Predictions of a model fitted to DFT for real and hypothetical materials (not simulated directly)

At the ML-r²SCAN level, U₆Hf₆As₁₀P (space group P4̄) shows a ⟨ε2^inter⟩ (800–2500 nm) of 29.0.